All results below come from a machine-learned surrogate that estimates what the named method would give; none is a calculation or measurement. Some random noise has been added.

For the interface segregation energy (referenced to the dopant inside the semiconductor, negative if the best interface site attracts it) of W at an interstitial site sitting between the Zr3Si2 film and the Ge(110) surface (remark: an idealized interface), ML-estimated r2SCAN yields about -2.4 eV.
Here the neutral complex binding energy for Pt at a site normally held by Ge and the H interstitial on neighbouring sites in SiGe (F-43m) is given by ML-estimated HSE06 as about 2.3 eV.
This section concerns one Na atom in an interstitial position and substitutional Ag on the Si site on neighbouring sites in silicon, whose pair binding energy (neutral charge states, negative if unbound) in ML-estimated HSE06 is 1.3 eV.
With ML-estimated HSE06, the defect-pair binding energy for vanadium on the Si sublattice and an interstitial Co atom on neighbouring sites in hafnon, HfSiO4 (remark: all defects neutral) is 1.3 eV.
If ML-estimated r2SCAN is used for substitutional Se at the boundary between Ge(001) and a film of ErSi (CrB type) (remark: an idealized interface), the resulting segregation energy (best interface site versus semiconductor bulk, negative values favour pile-up) is -2.8 eV.
The entry for the TiN(001)-on-NaCl(001) (rock salt structure) interface carrying Cl impurities at 3.9e14 cm⁻² (remark: not checked against measurements) records the ML-estimated r2SCAN film-substrate work of separation (including relaxation, with the impurity remaining on the surface where it is more stable) as about 0.0 J/m².
Note on an interstitial S atom located at the SiGe3(001)/amorphous Y0.9Hf0.1O1.55 boundary (remark: an idealized interface; a learned potential made the glass): best-site segregation energy (interface minus semiconductor interior) with ML-estimated r2SCAN is -0.7 eV.
System: the defect in silicon made by adding one W atom in an interstitial position to the vacancy-dopant cluster Mg4V (remark: all defects neutral); functional: ML-estimated HSE06; binding energy of the added interstitial: about 2.4 eV.
Note that the ML-estimated HSE06 interstitial detachment energy (cost of moving the added interstitial far from the cluster, all species neutral) for C at an interstitial site added to a dopant-vacancy complex of composition N4V in Si (Fd-3m) is 1.8 eV.
When the first-neighbour pair formed by substitutional Si on the O site and Al at a site normally held by Zn in ZnO (P63mc) (remark: all defects neutral) is treated with ML-estimated HSE06, the binding energy is about 0.5 eV.
